ML-DFT (r2SCAN) gives Zr6Ge2As (P-62m) a plasma energy ħω_p of 2.4 eV.
ML-DFT (r2SCAN) predicts that amorphous Ba22Zn10.3Sn7.6Al4.9O55.1 (remark: a learned potential made the glass) has a DC dielectric constant of 14.
ML-r²SCAN+D4 gives rhombohedral Li2TeBr6 (R-3) an estimated band gap of 2.8 eV.
ML-DFT (PBEsol) predicts that cubic Ni4LiS8 (F-43m) has an intrinsic resistivity at 300 K of 71 uOhm cm.
ML-DFT (r2SCAN) predicts that orthorhombic Y3SbO7 (C2221) has an optical dielectric constant of 3.9.
ML-DFT (r2SCAN) gives monoclinic NpMg3Li2S6 (C2/m) an estimated band gap of 1.5 eV.
ML-hybrid DFT (HSE06) gives a monoclinic VFeO4(001) slab (C2/m) (from the bulk band edges) an ionization potential of 7.9 eV.
ML-HSE06 + spin-orbit coupling gives the AlGaSb (68.75% Al)–GaAsSb (75% Sb) heterointerface, strained to In0.875Al0.125As (001) (remark: this method failed a lab check) a valence band step from the second layer to the first layer of -0.1 eV.
ML-hybrid DFT (HSE06) predicts that an orthorhombic LiCs2Cl3(100) slab (Pnma) (from the bulk band edges) has an ionization potential of 6.8 eV.
ML-DFT (r2SCAN) predicts that amorphous Zn47.1Hf2O51 (remark: a learned potential made the glass) has a DC dielectric constant of 13.
ML-r²SCAN+rVV10 gives a tetragonal ordered GaAs0.5P0.5(114) slab (P-4m2) a γ_surf of 1.0 J/m^2.
an ML model of a dielectric-dependent hybrid + spin-orbit coupling gives Na0.5Ag0.5TaO3/Ca0.5Pb0.5SnO3 on ScAlO3(001) (remark: this method failed a lab check) a conduction band step from the first layer to the second layer of 0.5 eV.
ML-r²SCAN+rVV10 gives a monoclinic ScMnLa2S6(011) slab (P21/c) a γ_surf of 0.8 J/m^2.
ML-DFT (r2SCAN) gives orthorhombic Cd3Ba6B8As5P9 (Cmc21) a formation enthalpy of -0.7 eV atom⁻¹.
ML-DFT (r2SCAN) gives trigonal Cu2YLiP2 (P-3m1) a plasma energy ħω_p of 1.7 eV.
ML-DFT (r2SCAN) predicts that orthorhombic Hf2Na2O5 (Pnna) (remark: without LO-TO splitting) has a highest Γ-point phonon frequency of 795 cm⁻¹.